Surrogate-model predictions

When a complex of B-site Li and the Li interstitial in BN (F-43m, No. 216) is calculated with surrogate hybrid DFT (HSE06), the pair binding energy (isolated defects minus complex) for n-type limit, E_F = E_c is 2.27 eV.
When La on Hf's site next to interstitial N in monoclinic HfO2 (P21/c) is calculated with estimated hybrid DFT (HSE06), the pair binding energy (isolated defects minus complex) for La(Hf)⁰ + N(i)³⁺ → (La(Hf)-N(i))³⁺ is 0.79 eV.
When a complex of Ce-site Ge and the N interstitial in ceria (CeO2) (Fm-3m, No. 225) is calculated with ML-predicted hybrid DFT (HSE06), the pair binding energy (isolated defects minus complex) for Ge(Ce)⁰ + N(i)⁵⁺ → (Ge(Ce)-N(i))⁵⁺ is 1.48 eV.
We ran ML-predicted hybrid DFT (HSE06) on As on Ge's site next to interstitial vanadium (V, which isn't a vacancy) in rutile GeO2 (P42/mnm) and found that its pair binding energy (isolated defects minus complex) for As(Ge)⁺ + vanadium(i)⁰ + e⁻ → (As(Ge)-vanadium(i))⁰ is 1.44 eV.
We ran ML-hybrid DFT (HSE06) on P on O's site next to Ti on Hf's site in HfZrO4 (Pc) (an ordered alloy) and found that its pair binding energy (isolated defects minus complex) for Fermi level at the host's own trapped hole's level is 1.21 eV.
We ran ML-predicted hybrid DFT (HSE06) on a complex of O-site C and the vanadium interstitial in hexagonal La2O3 (P-3m1, No. 164) and found that its pair binding energy (isolated defects minus complex) for C(O)²⁻ + vanadium(i)⁰ → (C(O)-vanadium(i))²⁻ is 0.91 eV.
When a complex of an O antisite on the Sc site and the Cu interstitial in cubic Sc2O3 (Ia-3, No. 206) is calculated with ML-predicted hybrid DFT (HSE06), the pair binding energy (isolated defects minus complex) for neutral pair from neutral constituents is 4.07 eV.
We ran ML-estimated hybrid DFT (HSE06) on a complex of W-site La and W-site Ta in 2H-WSe2 and found that its pair binding energy (isolated defects minus complex) for La(W)⁺ + Ta(W)⁻ + h⁺ → (La(W)-Ta(W))⁺ is 0.75 eV.
We ran ML-hybrid DFT (HSE06) on Ge on Ga's site next to Nb on Ga's site in beta-Ga2O3 (C2/m) and found that its pair binding energy (isolated defects minus complex) for Ge(Ga)⁺ + Nb(Ga)²⁺ → (Ge(Ga)-Nb(Ga))³⁺ is -0.61 eV.
When N on O's site next to interstitial Fe in cubic Y2O3 (Ia-3) is calculated with estimated hybrid DFT (HSE06), the pair binding energy (isolated defects minus complex) for N(O)⁰ + Fe(i)²⁺ → (N(O)-Fe(i))²⁺ is 1.1 eV.
When C on N's site next to Li on Si's site in beta-Si3N4 (P63/m) is calculated with ML-hybrid DFT (HSE06), the pair binding energy (isolated defects minus complex) for C(N)⁰ + Li(Si)⁻ → (C(N)-Li(Si))⁻ is 1.77 eV.
When a complex of Zn-site Si and Zn-site Ta in cubic ZnSe is calculated with surrogate hybrid DFT (HSE06), the pair binding energy (isolated defects minus complex) for E_F = E_v + E_g/2 is -0.55 eV.